Machine-learning estimates, not calculations

Crystal; Method; Remark; Work of separation (WoS) [J m⁻²]
tetragonal Hf2Si (001) on top of orthorhombic Nb3B4 (001); surrogate r2SCAN+rVV10; -; 4.85
Fd-3m ZnCr2O4(110) on P-43m Cu3NbSe4(110); surrogate r2SCAN+rVV10; -; 1.26
orthorhombic RuB2 (110) on top of tetragonal BaO2 (001); surrogate r2SCAN+rVV10; this method failed a lab check: work of separation; 2.88
B2 HoMg (100) on top of monoclinic Pt3Si (10-1); surrogate r2SCAN+rVV10; -; 4.12
I-42d CuInS2(101) on I-42d CuGaSe2(101); surrogate r2SCAN+rVV10; -; 1.13
trigonal Ta2C (0001) on top of palmierite-type Sr3V2O8 (01-15); surrogate r2SCAN+rVV10; this method failed a lab check: work of separation; 1.95
R-3 BaSnF6(01-12) on I-42d AgAlTe2(103); surrogate r2SCAN+rVV10; -; 0.53
tetragonal K2PdCl4 (111) on top of orthorhombic CaBr2 (110); surrogate r2SCAN+rVV10; -; 0.3
hexagonal Pt2Si3 (0001) on top of monoclinic MoO2 (100); surrogate r2SCAN+rVV10; -; 2.12
I4/mmm SnF4(001) on P-3m1 La2O2S(01-11); surrogate r2SCAN+rVV10; -; 0.52
orthorhombic IrSi (011) on top of TiSi2 (001) (Cmcm); surrogate r2SCAN+rVV10; -; 2.68
monoclinic CoGe (100) on top of tetragonal Cr5B3 (101); surrogate r2SCAN+rVV10; -; 4.28
D0a TaNi3 (001) on top of tetragonal ZrSiS (001); surrogate r2SCAN+rVV10; -; 1.98
fluorite-type PtIn2 (110) on top of rock-salt MgO (100); surrogate r2SCAN+rVV10; this method failed a lab check: work of separation; 0.49
TaN (10-10) (P-6m2) on top of hexagonal VB2 (10-12); surrogate r2SCAN+rVV10; -; 3.56
Im-3m W(110) on F-43m ZnSe(111)B; surrogate r2SCAN+rVV10; this method failed a lab check: work of separation; 2.2
cubic TaIr3 (111) on top of cubic LaSn3 (110); surrogate r2SCAN+rVV10; -; 2.85
rutile RuO2 (100) on top of hexagonal Re (10-10); surrogate r2SCAN+rVV10; -; 4.02
orthorhombic ScAlN2 (010) [wurtzite (10-10)] on top of trigonal SrZn2P2 (0001); surrogate r2SCAN+rVV10; -; 1.67
orthorhombic LiC (101) on top of trigonal AgScSe2 (10-10); surrogate r2SCAN+rVV10; -; 0.4
Fm-3m ErSb(100) on Im-3m Li(100); surrogate r2SCAN+rVV10; -; 1.28
trigonal BaMg2P2 (0001) on top of hexagonal MoS2 (0001); surrogate r2SCAN+rVV10; -; 0.49
hexagonal NbAu2 (10-10) on top of hexagonal MoTe2 (0001); surrogate r2SCAN+rVV10; this method failed a lab check: work of separation; 1.42
P63/mmc Ta2GaC(0001) on Fm-3m Li2Te(110); surrogate r2SCAN+rVV10; this method failed a lab check: work of separation; 1.47